Task: estimate the ML-r²SCAN+rVV10 result for SnZnAg2Te3S (#8).
Answer: cohesive energy 3.00 eV/atom

Q: What does ML-r²SCAN+rVV10 with HSE06 band edges give for the H interstitial in SiAs2 (#55) (growth conditions giving the lowest defect formation energy) (remark: further charges may be stable)?
A: The formation energy with Fermi level at valence band top (charge 0) is 1.94 eV.

Task: estimate the ML-r²SCAN+rVV10 shifted to the HSE06 gap result for Fr13H5Cl4N2S (P-1).
Answer: efficiency of an ideal solar cell 0.5 μm thick by direct absorption 8.5 %

Task: estimate the ML-DFT-r2SCAN result for UKO3 (#221).
Answer: lead of parallel spins over the best other order -18 meV per magnetic atom

Task: estimate the ML-DFT-r2SCAN result for Pt4AlFe3Sr2 (#115).
Answer: interband ε2 (5 eV) 5.53

Task: estimate the ML-DFT-r2SCAN result for Ag5La2Si3 (#72).
Answer: volume 20.7 Å³/atom

Task: estimate the ML-DFT-r2SCAN result for MnNbTaB4 (#35).
Answer: interband ε2 (1.5 eV) 28.2